{"formula": "NP3V4", "sg": "P63/mmc", "xc": "ML-HSE06", "estimated bandgap energy [eV]": 0.0}
{"formula": "Mo7N28Si13Ti", "sg": "R3", "xc": "ML-HSE06", "estimated bandgap energy [eV]": 2.0}